compound & functional & unrelaxed work of separation [J/m²] \\
\hline
monolayer TiS3 on VN(100) & ML-r2SCAN+rVV10 & 0.79 \\
ML PtS$_2$/Ag(111) & ML-r2SCAN+rVV10 & 0.89 \\
monolayer antimonene on Cr(100) & ML-r2SCAN+rVV10 & 4.06 \\
ML WSi$_2$N$_4$/TiS$_2$ & ML-r2SCAN+rVV10 & 0.30 \\